Li3Ga2Bi4 [C2/c] / ML-r2SCAN+rVV10 / universal elastic anisotropy index 1.73
CeHgTl [P63/mmc] / ML-DFT-r2SCAN / universal elastic anisotropy index 0.37
Ca₂CuAs₂ [C2/m] / ML-DFT-r2SCAN / universal elastic anisotropy index 0.45
CaLa3N4 [Cmmm] / ML-r2SCAN+rVV10 / universal elastic anisotropy index 0.226
TiAsN [P4/nmm] / ML-DFT-r2SCAN / universal elastic anisotropy index 3.3
Sc₂TiCo [Cmcm] / ML-DFT-r2SCAN / universal elastic anisotropy index 0.36
Li₂SrRuSi [Cmcm] / ML-DFT-r2SCAN / universal elastic anisotropy index 2.84
CaAg₂Ge₂Pd₂Pt₄ [P4/mmm] / ML-DFT-r2SCAN / universal elastic anisotropy index 0.58
CuVFe₃ [Fd3̄m] / ML-r2SCAN+U / universal elastic anisotropy index 0.58
Zr₅Nb₂Al₇Ru₃Rh₃ [C2] / ML-DFT-r2SCAN / universal elastic anisotropy index 0.160
Ge24H32CdN4O14Cr2 [P-1] / ML-r2SCAN+rVV10 / universal elastic anisotropy index 2.26
ZnVW₄ [P4/mmm] / ML-DFT-r2SCAN / universal elastic anisotropy index 0.206
Zr₃SiO [Cmcm] / ML-DFT-r2SCAN / universal elastic anisotropy index 0.42
Nb₂VGa₆ [P6/mmm] / ML-DFT-r2SCAN / universal elastic anisotropy index 0.210
Ca3Zn4Ge4 [Immm] / ML-DFT-r2SCAN / universal elastic anisotropy index 0.196
Tb₂₁YAl₃Fe₂Hg₁₀ [Cmcm] / ML-DFT-r2SCAN / universal elastic anisotropy index 0.32
Hf₆ZnAl₅ [Cmmm] / ML-DFT-r2SCAN / universal elastic anisotropy index 2.68
CrTe₂O₅ [C2/c] / ML-r2SCAN+U / universal elastic anisotropy index 2.04
K3GaO3 [I-42m] / ML-DFT-r2SCAN / universal elastic anisotropy index 0.99
Sr2RhFeIn4 [Amm2] / ML-DFT-r2SCAN / universal elastic anisotropy index 0.91
Rh₅Te₈ [P3̄m1] / ML-DFT-r2SCAN / universal elastic anisotropy index 0.276
Ba₄Sr₄Ga₃Ag₂O₃ [P4mm] / ML-DFT-r2SCAN / universal elastic anisotropy index 0.181
Y₂CoNiRh [P4/mmm] / ML-DFT-r2SCAN / universal elastic anisotropy index 0.68
SrPd₂Si₂ [I4/mmm] / ML-DFT-r2SCAN / universal elastic anisotropy index 0.39